Machine-learning estimates, not calculations

* trigonal TiSe2(0001) covered by hexagonal VB2(10-12): ML-r2SCAN+rVV10 work per unit area to separate the interface into two free surfaces 1.49 J/m²
* hexagonal close-packed Lu(10-11) covered by body-centered cubic W(110): ML-r2SCAN+rVV10 work per unit area to separate the interface into two free surfaces 4.02 J/m²
* cubic ZrRh3(100) covered by B1 ErAs(100): ML-r2SCAN+rVV10 work per unit area to separate the interface into two free surfaces 3.69 J/m²
* orthorhombic InSbS3(001) covered by monoclinic TaSb2(10-1): ML-r2SCAN+rVV10 (remark: this method failed a lab check: work of separation) work per unit area to separate the interface into two free surfaces 0.6 J/m²
* cubic AlP(100) covered by monoclinic Ni3Sn4(001): ML-r2SCAN+rVV10 (remark: this method failed a lab check: work of separation) work per unit area to separate the interface into two free surfaces 1.39 J/m²
* cubic K2Se(111) covered by tetragonal K2MgH4(001): ML-r2SCAN+rVV10 work per unit area to separate the interface into two free surfaces 0.21 J/m²
* Cu3Au(111)/NbC(001) stack: ML-r2SCAN+rVV10 (remark: this method has passed no lab check, and failed one on pairs that react) reversible work per unit area to separate the interface into two free surfaces 2.14 J/m²
* R-3c LaAlO3(10-14) on Pm-3m Rb3AuO(100): ML-r2SCAN+rVV10 work per unit area to separate the interface into two free surfaces 0.88 J/m²